Neural-network predictions for known or invented materials:

| crystal | space group | functional | result |
|---|---|---|---|
| Gd4O4(BO3)Cl | P21/c | ML-DFT-r2SCAN | electronic permittivity by r2SCAN 3.9 |
| MnVZn2W2O11 | #1 | ML-r2SCAN+U and HSE06 | electronic permittivity 4.8 |